Estimated by a model fitted to DFT

crystal & functional & remark & work of separation W_sep [J/m²] \\
\hline
Pt2Si(100) [I4/mmm]/SrTl(111) [Pm-3m] & surrogate r2SCAN+rVV10 & - & 2.26 \\
HoTl(110) [Pm-3m]/GaN(11-20) [P6_3mc] & surrogate r2SCAN+rVV10 & this method failed a lab check: work of separation & 1.9 \\